Crystal & Space group & System & Theory & Remark & Result \\
\hline
orthorhombic Zn$_{2}$SnO$_{4}$ (010) [spinel (110)] contacted by cubic CoAl (110) & - & - & ML-r²SCAN+rVV10 with HSE06 band edges & this method failed a lab check & electron barrier 0.09 eV \\
CuNbO$_{3}$ & #148 & Cu$_{\mathrm{i}}$ center, in the growth that favours it most & ML-r²SCAN with HSE06 band edges & further charges may be stable & formation energy with Fermi level in mid gap 1.50 eV \\